ML-DFT (r2SCAN) predicts that Na5AlS4 [P21/m] (evaluated at temperature T = 300 K) has a κL (isotopically pure) of 0.96 W/m·K.
ML-HSE06 + spin-orbit coupling gives In0.125Al0.875As/Al0.1875Ga0.8125As on GaAs(001) (remark: this method failed a lab check) a valence band offset (In0.125Al0.875As relative to Al0.1875Ga0.8125As) of -0.33 eV.
ML-r²SCAN+rVV10 predicts that TiN(100)/single-layer HfSe2 has an unrelaxed W_sep of 0.90 J m⁻².
ML-DFT (r2SCAN) predicts that Na2ZrGe2O7 [P-1] has a predicted band gap of 4.49 eV.
ML-DFT (r2SCAN) predicts that La5Zn5Cu [P-6m2] has a modulus of elasticity in shear of 16.3 GPa.
ML-HSE06 + spin-orbit coupling predicts that Ge0.96875Sn0.03125/Si0.875Sn0.125 on Ge(110) (remark: this method failed a lab check) has a conduction band offset (Si0.875Sn0.125 relative to Ge0.96875Sn0.03125) of -0.26 eV.
ML-r²SCAN with HSE06 band edges gives the Y5Sn3/ZnTe(110) interface (remark: this method failed a lab check) an n-type barrier height of 0.68 eV.
ML-r²SCAN+rVV10 with HSE06 band edges gives Fm-3m VN(100) on F-43m BN(111)B, fit 3 (remark: this method failed a lab check) an n-type barrier height of 3.99 eV.
ML-DFT (r2SCAN) predicts that HfTa3Al3Mo9N19 [P-3m1] has a bulk elastic modulus of 296 GPa.
ML-DFT (PBEsol) predicts that Sn5GaTe4 [Pnnm] has a predicted band gap of 0.00 eV.
ML-DFT (r2SCAN) predicts that YScZn2SiRu [P-3m1] has a predicted band gap of 0.00 eV.
ML-hybrid DFT (HSE06) predicts that ZrGeTeSe3 [Cmc21] has a predicted band gap of 0.93 eV.
an ML model of a learned potential gives a-Ga–Ge–S (12 at.% Ga, 39 at.% Ge and 49 at.% S) a density ρ of 3.63 g/cm³.
ML-hybrid DFT (HSE06) predicts that Na2Y7Ge7B7Pb2O38 [P31] has a predicted band gap of 5.24 eV.
ML-DFT (r2SCAN) gives a BaZnMoF7(010) slab [P21/c] (from the bulk band edges) an E_vac − E_VBM of 6.12 eV.
ML-DFT (r2SCAN) predicts that P-doped Al at 550 K has a Gibbs free energy of grain boundary segregation of -0.59 eV.
ML-DFT (r2SCAN) gives SnSbO4 [Cm] an εs of 21.8.
ML-DFT (r2SCAN) predicts that a KTi9NbGa26O5(101) slab [I4mm] has an electron work function of 3.90 eV.
ML-r²SCAN+rVV10 gives LiHGeSe3 [P-1] a bulk elastic modulus of 17.9 GPa.
ML-hybrid DFT (HSE06) predicts that Ti2PdN [Cmcm] has a predicted band gap of 0.00 eV.
an ML model of the study of a defect (r²SCAN+rVV10, against HSE06's band edges, with one trapped carrier's self-interaction removed) gives N_{O} in Sn3Be2O8 [C2/c] (remark: further charges may be stable) a ΔHf of the defect at EF = E_VBM + Eg/2 in its most favorable growth limit of 2.93 eV.
ML-DFT (r2SCAN) predicts that HfInFePt2O9 [P3m1] has an εs of 17.6.
ML-r²SCAN+rVV10 gives K3Y3SnS8 [R-3m] an electron band mass of 0.43 m_0.
ML-r²SCAN+rVV10 predicts that a MnRh2S4(100) slab [Fd-3m] has a γ_surf of 1.21 J m⁻².
ML-r²SCAN+U and HSE06 gives Tl3VO4 [Fmm2] an εs of 21.7.
ML-DFT (r2SCAN) gives Be5In3Ga5Ni5Te2 [C2/m] a plasma frequency ωp of 3.96 eV.
ML-r²SCAN+rVV10 gives C2H8B2F6KPO [Cmcm] an electron band mass of 1.05 m_0.
ML-r²SCAN on a learned potential's paths predicts that V_{O} migration in ZnFe7Si4O16 [Cm] (ion charge: -2, path: the easiest) has an activation energy for migration of 0.96 eV.
ML-DFT (r2SCAN) predicts that amorphous SiO2/HfO2 with an oxide layer of 50% La and 50% Ga (remark: a learned potential made the glass; this method failed a lab check; the HfO2 is largely crystalline) has a threshold voltage shift ΔVth of -0.363 V.
an ML model of the study of a defect (r²SCAN, against HSE06's band edges) predicts that Ni_{Cu} in NaCuHgHfO4 [P-1] (remark: further charges may be stable) has a ΔHf of the defect at EF = E_VBM + Eg/2 in its most favorable growth limit of 1.19 eV.
ML-r²SCAN+rVV10 gives the Ag(111)/olivine-type BeAl2O4(101) interface (remark: this method failed a lab check) a W_sep of 0.80 J m⁻².
ML-r²SCAN+rVV10 with HSE06 band edges predicts that Pnma BaBr2(100) on I4/mmm Ca4Bi2O(001) has a valence band offset (BaBr2 relative to Ca4Bi2O) of -3.97 eV.